Surrogate-model predictions

Crystal, Symmetry, Case, Functional, Result
rock-salt MgO, -, "C on Mg moving with a neighbouring V_Mg, q = -2", estimated r2SCAN, long-range migration barrier 2.91 eV
CuAu-I ordered InGaAs2, P-4m2, "empty As lattice site as a nearest neighbour of the Ti-on-Ga substitution, an ordered alloy", ML-HSE06, pair binding energy for a Fermi level at mid-gap -0.22 eV